Surrogate-model predictions

A pair made of a Be interstitial defect and a Cd substitutional on Hf in monoclinic HfO2 in P2_1/c was studied in surrogate DFT-HSE06 (remark: shallow levels aren't counted), where its (0/+1) thermodynamic transition level above the valence band edge equals 0.55 eV.

Within estimated DFT-HSE06, a pair made of a Ge substitutional on Zn and a C substitutional on O in OZn (remark: shallow levels aren't counted) is found to have a (+1/+2) thermodynamic transition level above the valence band edge of 0.71 eV.

A pair made of an In substitutional on Al and a Fe substitutional on Al in alpha-Al2O3 was studied in estimated DFT-HSE06 (remark: shallow levels aren't counted), where its (-3/-2) thermodynamic transition level above the valence band edge equals 8.03 eV.

Within ML-estimated DFT-HSE06, a pair made of a Ta substitutional on Ga and a Fe substitutional on Ga in monoclinic Ga2O3 (remark: shallow levels aren't counted) is found to have a (+1/+2) thermodynamic transition level above the valence band edge of 2.85 eV.

Within ML-estimated DFT-HSE06, a pair made of a Mn interstitial defect and a Lu substitutional on Si in β-N4Si3 (remark: shallow levels aren't counted) is found to have a (0/+1) thermodynamic transition level above the valence band edge of 2.38 eV.

A pair made of a Be interstitial defect and a La substitutional on Si in 4H-CSi was studied in estimated DFT-HSE06 (remark: shallow levels aren't counted), where its (-1/+1) thermodynamic transition level above the valence band edge equals 2.78 eV.

Within ML-estimated DFT-HSE06, a pair made of a Fe interstitial defect and the O vacancy in monoclinic O2Zr in P2_1/c (remark: shallow levels aren't counted) is found to have a (+4/+5) thermodynamic transition level above the valence band edge of 1.07 eV.

Within ML-predicted DFT-HSE06, a pair made of a Sr substitutional on Si and a La substitutional on Hf in zircon-type HfO4Si (remark: shallow levels aren't counted) is found to have a (+2/+3) thermodynamic transition level above the valence band edge of 0.06 eV.

Within ML-predicted DFT-HSE06, a pair made of a substitutional Zn dopant and a substitutional Zn dopant in Ge (remark: shallow levels aren't counted) is found to have a (-2/-1) thermodynamic transition level above the valence band edge of 0.15 eV.

Within ML-predicted DFT-HSE06, interstitial H next to interstitial Mn in bixbyite In2O3 in Ia-3 (remark: shallow levels aren't counted) is found to have a (+4/+5) thermodynamic transition level above the valence band edge of 0.38 eV.

Ge on Ga's site next to interstitial Ga in wurtzite GaN in P63mc was studied in ML-predicted DFT-HSE06 (remark: shallow levels aren't counted), where its (0/+2) thermodynamic transition level above the valence band edge equals 2.9 eV.

Within ML-DFT-HSE06, Li on Ti's site next to Nb on Ti's site in anatase TiO2 in I41/amd (remark: shallow levels aren't counted) is found to have a (0/+1) thermodynamic transition level above the valence band edge of 1.22 eV.

Within ML-DFT-HSE06, a pair made of a Na interstitial defect and a H interstitial defect in HfO4Zr in Pc (ordered alloy structure) (remark: shallow levels aren't counted) is found to have a (-1/0) thermodynamic transition level above the valence band edge of 5.43 eV.

Within surrogate DFT-HSE06, Y on La's site next to interstitial Cu in rhombohedral LaAlO3 in R-3c (remark: shallow levels aren't counted) is found to have a (-1/+1) thermodynamic transition level above the valence band edge of 4.96 eV.

A pair made of a vanadium interstitial defect and a Ni interstitial defect in h-BN in P6_3/mmc was studied in estimated DFT-HSE06 (remark: shallow levels aren't counted), where its (+2/+3) thermodynamic transition level above the valence band edge equals 0.87 eV.

A pair made of a Sr substitutional on Al and As on the Al site in AlAs was studied in estimated DFT-HSE06 (remark: shallow levels aren't counted), where its (0/+1) thermodynamic transition level above the valence band edge equals 1.1 eV.

A pair made of a substitutional Pd dopant and a substitutional Pd dopant in Si was studied in estimated DFT-HSE06 (remark: shallow levels aren't counted), where its (+1/+2) thermodynamic transition level above the valence band edge equals 0.05 eV.

Within ML-predicted DFT-HSE06, Ba on Mo's site next to Si on S's site in 2H-MoS2 in P63/mmc (remark: shallow levels aren't counted) is found to have a (-2/-1) thermodynamic transition level above the valence band edge of 1.1 eV.

A pair made of a Li interstitial defect and a Br substitutional on Ge in zinc-blende GeSi (ordered alloy structure) was studied in estimated DFT-HSE06 (remark: shallow levels aren't counted), where its (+1/+2) thermodynamic transition level above the valence band edge equals 0.58 eV.

Within ML-DFT-HSE06, Ge on Ga's site next to O on As's site in zinc-blende GaAs in F-43m (remark: shallow levels aren't counted) is found to have a (0/+2) thermodynamic transition level above the valence band edge of 0.33 eV.

Within ML-estimated DFT-HSE06, a pair made of a vanadium interstitial defect and a Mg substitutional on W in 2H-Se2W (remark: shallow levels aren't counted) is found to have a (-1/0) thermodynamic transition level above the valence band edge of 0.56 eV.

A pair made of a Fe interstitial defect and a Hf substitutional on Al in AlN was studied in estimated DFT-HSE06 (remark: shallow levels aren't counted), where its (0/+1) thermodynamic transition level above the valence band edge equals 4.62 eV.

A pair made of a Li interstitial defect and a Li substitutional on Ti in antiferrodistortive O3SrTi was studied in ML-DFT-HSE06 (remark: shallow levels aren't counted), where its (-2/0) thermodynamic transition level above the valence band edge equals 1.02 eV.

Within surrogate DFT-HSE06, a pair made of a Mn substitutional on Y and a B substitutional on Y in cubic O3Y2 in Ia-3 (remark: shallow levels aren't counted) is found to have a (-2/-1) thermodynamic transition level above the valence band edge of 5.01 eV.